Surrogate-model predictions

{"compound": "Os(0001) on OsB2(210) (ruthenium diboride structure)", "method": "ML-predicted r²SCAN+rVV10", "remark": "this method has passed no lab check, and failed one on pairs that react", "work of separation W_sep [J/m^2]": 4.17}
{"compound": "Li(111)/Cu3Al(001) interface", "method": "ML-predicted r²SCAN+rVV10", "work of separation W_sep [J/m^2]": 2.03}
{"compound": "TaN(11-20) [P-6m2]/Pt(111) interface", "method": "ML-predicted r²SCAN+rVV10", "work of separation W_sep [J/m^2]": 4.35}
{"compound": "Cs2PtC2(10-10)/LaTaO4(001) interface", "method": "ML-predicted r²SCAN+rVV10", "work of separation W_sep [J/m^2]": 0.7}